Properties predicted by machine learning for materials that may not exist (not simulated directly):

Hf4Zr3O [Immm] was studied in ML-r²SCAN, where its smallest principal plasma frequency equals 2.54 eV.
Bi4S3Se3 [P-4] was studied in ML-r2SCAN+rVV10 and r2SCAN, where its maximum squared thickness-shear coupling factor equals 2.1 %.
monoclinic silver bismuth tungstate (AgBiW<sub>2</sub>O<sub>8</sub>) [#12] was studied in ML-HSE, where its mass density equals 8.26 g/cm3.
Within ML-r²SCAN, Zr6Si3PdRh2 [P21/m] is found to have a 700–1350 nm absorption cross section per volume of a sphere in water in the small-particle limit of 5.19 μm²/μm³.
Within ML-r2SCAN+rVV10 with HSE06 band edges, the Co (100) [Fm-3m]/UO<sub>3</sub> (110) [Pm-3m] contact, coincidence cell 2 (remark: this method failed a lab check) is found to have a Schottky barrier to the valence band of 2.12 eV.
Co (111) [Fm-3m]/Pd<sub>4</sub>S (001) [P-42<sub>1</sub>c] was studied in ML-r2SCAN+rVV10, where its shortest nearest-neighbour distance across the interface equals 2.47 angstrom.
Within ML-r²SCAN, tetragonal Ti<sub>2</sub>MnPd<sub>9</sub> [#123] is found to have a DOS(E<sub>F</sub>) of 0.431 per eV per atom.
monoclinic Tl<sub>4</sub>Ag<sub>2</sub>Sn<sub>5</sub>B<sub>2</sub>Se<sub>4</sub>O<sub>12</sub> [#4] was studied in ML-r2SCAN+rVV10 shifted to the HSE06 gap, where its direct-transition absorption coefficient α(589 nm) equals 0.1 per μm.
orthorhombic K<sub>5</sub>Nb<sub>2</sub>S<sub>4</sub>Cl<sub>9</sub> [#71] was studied in ML-r²SCAN, where its r2SCAN E<sub>g</sub> w/o SOC equals 1.83 eV.
tetragonal Ir<sub>2</sub>WTe<sub>4</sub> [#121] was studied in ML-r2SCAN and r2SCAN+rVV10, where its ε<sub>ion</sub> equals 1.11.
tetragonal CaCr<sub>2</sub>SnPb<sub>2</sub>O<sub>12</sub> [#102] was studied in ML-r2SCAN+U, where its predicted direct-gap volume deformation potential a<sub>V</sub> equals -1.86 eV.
cubic W<sub>15</sub>O<sub>20</sub>Br<sub>6</sub> [#225] was studied in ML-r2SCAN+U, where its vibrational contribution to the free energy at 600 K equals -73 meV per atom.
Within ML-r²SCAN, monoclinic Ca<sub>3</sub>HoIn<sub>3</sub>Ga<sub>8</sub> [#10] is found to have a (ρλ)_max (worst transport axis) of 29.6 ×10⁻¹⁶ Ω m².
trigonal MgCu<sub>4</sub>O<sub>5</sub> [#156] was studied in ML-r²SCAN, where its ε<sub>ion</sub> equals 4.00.
Within ML-r²SCAN, Ni4Rh3Ir [C2/m] is found to have a spin polarization P at the Fermi energy of -34 %.
orthorhombic CaSc<sub>2</sub>S<sub>4</sub> [#62] was studied in ML-r²SCAN, where its integrated molar absorption coefficient of the strongest IR band equals 1110 km/mol.
Within ML-r²SCAN, Gd6AlZn2Ni6 [I4mm] is found to have a reflectivity for light of wavelength 650 nm of 56.8 %.
rhombohedral Tm<sub>8</sub>PTe<sub>3</sub>Se<sub>3</sub> [#166] was studied in ML-r2SCAN+rVV10, where its (ρλ)_max (worst transport axis) equals 75 ×10⁻¹⁶ Ω m².
Within ML-r²SCAN, Ca3Si6Ni27P3Ir2 [Pmm2] is found to have a smallest eigenvalue of the unscreened plasma frequency tensor of 1.48 eV.
Within ML-HSE, orthorhombic SnGe<sub>2</sub>I<sub>6</sub> [#43] is found to have a predicted smallest direct gap including spin–orbit coupling (SOC) of 2.28 eV.
Within ML-HSE, triclinic Hf<sub>11</sub>VO<sub>24</sub> [#1] is found to have a maximum atomic magnetic moment μ<sub>max</sub> of 0.79 μ_B.
Within ML-r²SCAN, tetragonal Pd<sub>7</sub>SiAs<sub>2</sub> [#139] is found to have a reflectivity for light of wavelength 550 nm of 58.0 %.
the In<sub>0.8125</sub>Al<sub>0.1875</sub>As<sub>0.1875</sub>P<sub>0.8125</sub>/AlAs<sub>0.375</sub>Sb<sub>0.625</sub> heterojunction, pseudomorphic on InP(001) was studied in ML-HSE06+SOC, where its predicted E<sub>g</sub>(second layer) equals 1.40 eV.
InPSe3S [P1] was studied in ML-r2SCAN+SOC, where its valence-band spin splitting equals 5.12 meV.